| compound | space group | system | functional | remark | result |
|---|---|---|---|---|---|
| Ge12H24V3O12Sm | R3 | - | ML-r²SCAN+rVV10 | - | E(VB) − E(VB−1) 0.02 eV |
| BaCaBi4O8 | R3m | - | ML-r²SCAN shifted to the HSE06 gap+SOC | - | n(E ⊥ c) at 589 nm 2.6 |
| HfTl2S3 | P2_1/m | N_S | ML-HSE06 hybrid DFT | further charges may be stable | charge-state transition level (1+/0) under the CBM 1.4 eV |
| Hf4Sn | Fmmm | - | ML-r2SCAN meta-GGA | - | total solar absorptance of an opaque surface 43 % |
| Mg2Ti2O7 | C2/m | - | ML-r²SCAN+U | - | estimated minimum direct band gap 3.7 eV |
| Ga10Ba3GeO20 | C2/m | - | ML-r2SCAN meta-GGA | - | Eb (electron polaron) 107 meV |
| MgMoO4 | Cmmm | - | ML-r²SCAN+U | - | me* along c 0.4 m₀ |
| TeTa2O6 | P2_1/c | - | ML-r2SCAN meta-GGA | - | bandgap pressure coefficient αP 8 meV/GPa |
| Cu3RuSr2Ge4 | P-4m2 | - | ML-r2SCAN meta-GGA | - | bulk resistivity times mean free path along the axis where the product is largest 57 ×10⁻¹⁶ Ω m² |
| Sr4Pd2Rh | C2/m | - | ML-r2SCAN meta-GGA | - | bulk modulus 36 GPa |
| Sn2CaTe3 | P-3m1 | - | ML-r²SCAN+rVV10 | - | stiffness coefficient c44 40 GPa |
| Ni4CoTa | F-43m | - | ML-r2SCAN meta-GGA | - | position of the reflectivity dip 446 nm |